formula, theory, remark, work of separation [J/m2]
trigonal Si3N4(10-10)/TlI(001), ML-r²SCAN+rVV10, this method failed a lab check, 1.19
"SiGe(110)/InGaAs2(100) [zincblende (110)], fit 2", ML-r²SCAN+rVV10, this method failed a lab check, 1.88
LiZnN(110)/CaCO3(21-34), ML-r²SCAN+rVV10, this method failed a lab check, 1.08
"P63/mmc WB2(0001) on Fm-3m Cu(111), fit 4", ML-r²SCAN+rVV10, this method failed a lab check, 4.36